Surrogate-model predictions

## Ir3Ge7(100) grown on NiB(010)
ML-predicted r2SCAN+rVV10 results
work of separation: 2.48 J/m2

## Ta2B(211) grown on CaO(100)
ML-predicted r2SCAN+rVV10 results
remark: this method failed a lab check: work of separation
work of separation: 1.13 J/m2

## NiAs(10-10) grown on ZrSi2(001)
ML-predicted r2SCAN+rVV10 results
work of separation: 1.83 J/m2

## Cmcm YGe(001) on Fm-3m LaSe(100)
ML-predicted r2SCAN+rVV10 results
work of separation: 1.08 J/m2

## Co2FeAl(111) grown on La2O2Se(0001)
ML-predicted r2SCAN+rVV10 results
remark: this method failed a lab check: work of separation
work of separation: 2.38 J/m2

## I41/amd Sn(100) on Cmcm ZrSi2(021)
ML-predicted r2SCAN+rVV10 results
work of separation: 1.35 J/m2

## Al(100) grown on Ca4As2O(101)
ML-predicted r2SCAN+rVV10 results
remark: this method failed a lab check: work of separation
work of separation: 1.01 J/m2

## I4/mmm TiAl3(101) on Pnma Pt3Ge2(001)
ML-predicted r2SCAN+rVV10 results
work of separation: 3.29 J/m2

## Pm-3m YbHg(110) on Fm-3m Cs2TeCl6(110)
ML-predicted r2SCAN+rVV10 results
remark: this method failed a lab check: work of separation
work of separation: 1.44 J/m2

## Ba2Nb5O9(001) grown on XeF2(101)
ML-predicted r2SCAN+rVV10 results
remark: this method failed a lab check: work of separation
work of separation: 4.04 J/m2

## SrSn(111) grown on bcc W(110)
ML-predicted r2SCAN+rVV10 results
work of separation: 2.43 J/m2

## NiAl(111) grown on SiS2(100)
ML-predicted r2SCAN+rVV10 results
remark: this method failed a lab check: work of separation
work of separation: 0.62 J/m2

## TaIrTe4(001) grown on RbN3(100)
ML-predicted r2SCAN+rVV10 results
remark: this method failed a lab check: work of separation
work of separation: 0.26 J/m2

## CoSn(10-10) grown on ε-GaSe(0001)
ML-predicted r2SCAN+rVV10 results
remark: this method failed a lab check: work of separation
work of separation: 0.63 J/m2

## YSb(100) grown on Cu2HgSiTe4(001)
ML-predicted r2SCAN+rVV10 results
remark: this method failed a lab check: work of separation
work of separation: 1.04 J/m2

## Ir(111) grown on V5Si3(101)
ML-predicted r2SCAN+rVV10 results
work of separation: 5.54 J/m2

## LaInO3(010) covered by NiAl(110)
ML-predicted r2SCAN+rVV10 results
remark: this method failed a lab check: a work of adhesion's change between two substrates
work of separation: 2.4 J/m2

## CoAl(100) grown on HfIr3(100)
ML-predicted r2SCAN+rVV10 results
work of separation: 6.92 J/m2

## Cu2SnTe3(010) grown on RuTe2(100)
ML-predicted r2SCAN+rVV10 results
remark: this method failed a lab check: work of separation
work of separation: 0.68 J/m2

## BaMoO3(111) grown on ZnSnF6(01-12)
ML-predicted r2SCAN+rVV10 results
remark: this method failed a lab check: work of separation
work of separation: 3.26 J/m2

## R-3c LaAlO3(11-20) on Cmce BaSiN2(010)
ML-predicted r2SCAN+rVV10 results
work of separation: 0.72 J/m2

## Nb(100) grown on Sn(101)
ML-predicted r2SCAN+rVV10 results
work of separation: 3.24 J/m2

## P42/mnm RuO2(101) on Cmcm VB(010)
ML-predicted r2SCAN+rVV10 results
work of separation: 4.59 J/m2

## NbIr3(111) grown on HgF2(110)
ML-predicted r2SCAN+rVV10 results
remark: this method failed a lab check: work of separation
work of separation: 2.8 J/m2